Properties predicted by machine learning

[ML-r²SCAN and r²SCAN+rVV10] tetragonal Cu2Ca3O4I2 (I4/mmm, no. 139): clamped-ion polarisability = 26.3 Å³ per formula unit